Approximate values: calculated results with some random noise added.

The predicted pairing energy (> 0 is attractive) for ($\mathrm{Mg_{Ga}}$-$\mathrm{Vac_{Ga}}$)$^{2-}$ formed from $\mathrm{Mg_{Ga}}^{1-}$ + $\mathrm{Vac_{Ga}}^{1-}$ for the $\mathrm{Mg_{Ga}}$–$\mathrm{Vac_{Ga}}$ complex in beta-Ga$_{2}$O$_{3}$ (remark: Mg_Ga–v_Ga can rearrange into a lower defect; v_Ga can rearrange into a lower defect), using approximate HSE, is about -0.69 eV.
This section concerns Be migration by the interstitial mechanism in BAs (F-43m, zinc-blende, charge +2), whose 3D migration energy barrier E$_{m}$ in approximate r²SCAN is about 1.58 eV.
The approximate HSE number for the pairing energy (> 0 is attractive) for ($\mathrm{Ca_{Al}}$-$\mathrm{Hf_{Al}}$)$^{2+}$ formed from $\mathrm{Ca_{Al}}^{1+}$ + $\mathrm{Hf_{Al}}^{1+}$ of the $\mathrm{Ca_{Al}}$–$\mathrm{Hf_{Al}}$ complex in corundum (Al$_{2}$O$_{3}$) is 0.09 eV.
With exchange and correlation described by approximate r2SCAN+rVV10 with HSE06 band edges, the valence band step from PtSe$_{2}$ to ZrSe$_{3}$ for the 2D heterostructure platinum diselenide/zirconium triselenide (remark: this method failed a lab check: barrier for holes) is about -0.3 eV.
For the $\mathrm{N_{As}}$–$\mathrm{Vac_{As}}$ complex in zinc-blende AsGa (#216) (remark: N_As–v_As can rearrange into a lower defect), the approximate HSE transition level (1+/1-) above E$_{v}$ is 0.14 eV.
Within approximate r²SCAN, the E(dopant in In$_{0.5}$Ga$_{0.5}$As) − E(dopant in InP) for Cd in place of Ga or In at the interface of In0.5Ga0.5As on InP(001) (1.43×10¹⁴ per cm²) comes to -0.4 eV.
With exchange and correlation described by approximate r2SCAN+rVV10 with HSE06 band edges, the valence band step from ZrS$_{3}$ to ZrNCl for the 2D heterostructure zirconium trisulfide/zirconium nitride chloride (remark: this method failed a lab check: barrier for holes) is about -1.16 eV.
Approximate HSE pairing energy (> 0 is attractive) for neutral pair from neutral constituents for the $\mathrm{B_{Al}}$–$\mathrm{N_{i}}$ complex in wurtzite AlN: 1.52 eV.
In approximate r²SCAN, the pairing energy (> 0 is attractive) for ($\mathrm{F_{O}}$-$\mathrm{F_{O}}$)$^{0}$ formed from $\mathrm{F_{O}}^{1-}$ + $\mathrm{F_{O}}^{1+}$ associated with the $\mathrm{F_{O}}$–$\mathrm{F_{O}}$ complex in zircon (O$_{4}$SiZr) (remark: F_O–F_O(0) has rearranged away from the named sites; the host may rearrange around F_O–F_O(0); the host may rearrange around F_O(-1)) is 1.0 eV.
In the case of Sb substituting for Si in atomic plane 1 of the interface between amorphous Ti$_{0.33}$(Si,Ge)0.67 and Si$_{0.5}$Ge$_{0.5}$ (site 1, coordinated by 2 Ge and 2 Si, sample 2), the E$_{seg}$ relative to the bulk from approximate HSE06 with spin–orbit coupling is about -1.0 eV.
Note on Mg on Ga's site next to S on O's site in β-Ga2O3 (C2/m): metastable acceptor level (0/1-) below E$_{c}$ with approximate HSE is 2.6 eV.
The approximate r²SCAN prediction for the triple acceptor level (2-/3-) above E$_{v}$ of the $\mathrm{C_{N}}$–$\mathrm{Vac_{N}}$ complex in N$_{2}$OSi$_{2}$ (#36) (remark: C_N–v_N can rearrange into a lower defect; at or just beyond a band edge in HSE06) is 5.95 eV.
For Cd in place of Al or Ga at the interface of AlAs on GaAs(001) (0.78×10¹⁴ per cm²), the approximate r²SCAN interfacial segregation energy relative to bulk GaAs is 0.00 eV.
Going by approximate r²SCAN, the lowest energy found at a separation of 4.52 Å relative to the nearest-neighbor pair (charge state -2) for the $\mathrm{Al_{Si}}$–$\mathrm{Al_{Si}}$ complex in diamond cubic Si (#227) should be -0.8 eV.
